Rough figures, taken from calculations and perturbed at random.

Going by approximate r2SCAN+rVV10 with HSE06 band edges, the CBO (WSeTe − Mo$_{0.5}$W$_{0.5}$Se$_2$) for the WSeTe/Mo$_{0.5}$W$_{0.5}$Se$_2$ vdW heterojunction should be 1.02 eV.
Property: CBO (MoTe$_2$ − BiBrTe); system: the MoTe$_2$/BiBrTe vdW heterojunction; approximate r2SCAN+rVV10 with HSE06 band edges value: about 0.7 eV.
What does approximate r2SCAN+rVV10 with HSE06 band edges give for the CBO (ZrSe$_2$ − PtS$_2$) of the ZrSe$_2$/PtS$_2$ vdW heterojunction? -0.54 eV.
Using approximate r2SCAN+rVV10 with HSE06 band edges, we find that the CBO (BiBrTe − WSe$_2$) for the BiBrTe/WSe$_2$ vdW heterojunction is about -0.8 eV.
With exchange and correlation described by approximate r2SCAN+rVV10 with HSE06 band edges, the CBO (PtSTe − phosphorene) for the PtSTe/phosphorene vdW heterojunction is -0.24 eV.
Approximate r2SCAN+rVV10 with HSE06 band edges CBO (PtSSe − MoTe$_2$) for PtSSe on MoTe2: about -0.32 eV.
The approximate r2SCAN+rVV10 with HSE06 band edges result for the CBO (PtS$_2$ − BiBrTe) of the PtS$_2$/BiBrTe vdW heterojunction is about 0.2 eV.
Going by approximate r2SCAN+rVV10 with HSE06 band edges, the CBO (In$_2$Se$_3$-tet − SiH) for In2Se3-tet on SiH should be -1.20 eV.
We report the approximate r2SCAN+rVV10 with HSE06 band edges CBO (GeH − PtSTe) for GeH on PtSTe as about 0.73 eV.
Density functional theory with approximate r2SCAN+rVV10 with HSE06 band edges puts the CBO (phosphorene − PtO$_2$) for phosphorene on PtO2 at about 0.3 eV.
For the HfNBr/BiTeCl vdW heterojunction, we find the approximate r2SCAN+rVV10 with HSE06 band edges CBO (HfNBr − BiTeCl) to be about 1.64 eV.
